Values estimated by a neural network for real and hypothetical materials (not calculations).

## Ba4SeTe3 [P2/c]
ML-r2SCAN+rVV10 results
mean electron effective mass: 0.40 m_e